Wherever a method is named below, the value is a machine-learned estimate of what it would give, not a calculation or measurement. Some random noise has been added.

What does ML-r²SCAN give for the segregation energy (energy change on moving the dopant from inside the semiconductor to its most stable interface site) of an interstitial aluminum atom at the plane of contact between Ti<sub>3</sub>Rh<sub>5</sub> (relaxed from COD 1523696) and Si(111) (remark: an idealized interface)? about -3.0 eV.
The ML-r²SCAN functional places the dopant segregation energy (best interface site relative to the semiconductor interior, negative if the interface is preferred) for a substitutional beryllium atom at the interface that Ge(110) forms with Sr<sub>5</sub>Ge<sub>3</sub> (relaxed from COD 8101451) (remark: an idealized interface) at about -0.8 eV.
For the B_i defect at an interface site in the Ti<sub>2</sub>In<sub>5</sub> (relaxed from COD 7222709)/Si(001) stack (remark: an idealized interface), the segregation energy per dopant atom at the ML-r²SCAN level of theory is -3.9 eV.
For reference, the ML-r²SCAN interfacial segregation energy for an interstitial hydrogen atom at the Ge(001) face beneath a layer of Ti<sub>5</sub>Ge<sub>3</sub> (Mn5Si3 type) (remark: an idealized interface) is -1.2 eV.
ML-r²SCAN puts the segregation energy (energy change on moving the dopant from inside the semiconductor to its most stable interface site) for an extra zirconium atom between lattice sites at the V/Si(110) interface (remark: an idealized interface) at about -3.5 eV.
With ML-r²SCAN, the segregation energy per atom (most stable interface position minus a position inside the semiconductor) for the Al_i defect at the interface between HfMo<sub>2</sub> and Si(110) (remark: an idealized interface) is -3.58 eV.
Next is Ta<sub>2</sub>Si (CuAl2 type) on Si(001) with aluminum substituting for Si at the interface (remark: an idealized interface), where ML-r²SCAN puts the segregation energy (best interface site versus semiconductor bulk, negative values favour pile-up) at -1.17 eV.
